amorphous Ta18.8B13.6O67.5 / ML-r2SCAN with HSE06's shift (remark: a learned potential made the glass; this method failed a lab check) / predicted optical band gap Eg from the Tauc plot 4.88 eV
rhombohedral CdGaPS (R3m, No. 160), magnesium-for-gallium substitution / ML-DFT-HSE06 (remark: further charges may be stable) / acceptor ionization energy (0/-1) 0.09 eV
Im-3m V(110) on P-3m1 HfS2(0001) / ML-r2SCAN+rVV10 with HSE06 band edges (remark: this method failed a lab check) / n-SBH 0.23 eV
Hf18VBi18S2 (P4mm) / ML-r2SCAN+D3 / bulk modulus 49.9 GPa
amorphous SrPTeSe (atomic ratio Sr:P:Te:Se = 16:10:44:30) / ML-r2SCAN with HSE06's shift (remark: a learned potential made the glass; this method failed a lab check) / predicted optical band gap Eg from the Tauc plot 1.03 eV
triclinic AuPuO5 (P-1, No. 2), for T = 300 K / ML-DFT-r2SCAN / lattice thermal conductivity κ_pure of isotopically pure material 6.7 W/mK
monoclinic BaHgBr2F (P21/m, No. 11) / ML-r2SCAN+rVV10 / hole effective mass 2.99 mₑ
tetragonal InVO4 (I41/amd, No. 141), (100) surface plane / ML-DFT-r2SCAN / IP 8.08 eV
Fm-3m GeTe(100) on P4/nmm LaCuOSe(102) / ML-r2SCAN+rVV10 (remark: this method failed a lab check) / W_sep 0.64 J/m²
tetragonal Sc2HfGe2 (P4/mbm, No. 127) / ML-DFT-r2SCAN / bulk modulus 106 GPa
SnGeSe3 (C2/m), at 300 K / ML-DFT-r2SCAN / lattice thermal conductivity κ_pure of isotopically pure material 1.69 W/mK
monoclinic BaNb2O6 (Cm, No. 8), titanium-for-niobium substitution / ML-r2SCAN with HSE06 band edges (remark: further charges may be stable) / acceptor ionization energy (0/-1) 0.88 eV
amorphous Si21.8Zr9.9Zn2.4O65.9 / ML-r2SCAN+rVV10 (remark: a learned potential made the glass) / Young's modulus 74 GPa
trigonal LaCoIrO6 (P312, No. 149), (10-10) surface plane, from the bulk band edges / ML-r2SCAN+U / IP 5.86 eV
Cu (111)/CrB-type TaB (101) interface / ML-r2SCAN+rVV10 (remark: this method failed a lab check) / W_sep 3.61 J/m²
amorphous SiO2/HfO2 stack with an oxide layer whose cations are 50% gallium and 50% sodium at a combined areal density of 10.9×10¹⁴ cm⁻² / ML-DFT-r2SCAN (remark: a learned potential made the glass; this method failed a lab check; the HfO2 is largely crystalline) / Vt shift -0.855 V